an ML model of the study of adsorption in HSE06 (starting from r²SCAN's structures) gives Zr6ZnSn (110) (space group Fm-3m) an energy of nitrogen adsorption with the Heyd–Scuseria–Ernzerhof (HSE06) functional of -3.0 eV.
ML-r²SCAN predicts that Li3AuSe2 (110) (space group Ibam) has a DFT-r2SCAN H2O adsorption energy of -0.8 eV.
ML-r²SCAN predicts that Sn4NSe3 (001) (space group I4/mmm) has a DFT-r2SCAN OOH adsorption energy of 3.8 eV.
ML-r²SCAN predicts that the (110) surface of ScCoNiSn (space group F-43m) has a r²SCAN ΔE_ads(H) of -1.0 eV.
ML-r²SCAN gives Au7Hg (0001) (space group R-3m) a r²SCAN ΔE_ads(H) of 0.2 eV.
an ML model of the study of adsorption in HSE06 (starting from r²SCAN+rVV10's structures) gives NaMg3Pd(AsO4)3 (010) (space group Imma) a HSE06 adsorption energy of CO of -0.4 eV.
ML-RPBE gives RbPr3O5 (101) (space group Pnma) an energy of hydrogen adsorption with the revised Perdew–Burke–Ernzerhof (RPBE) functional of 0.4 eV.
an ML model of the study of adsorption in HSE06+D4 (starting from r²SCAN's structures) predicts that AgLaSe2 (100) (space group Fd-3m) has a ΔE_O* (HSE06+D4) of 1.4 eV.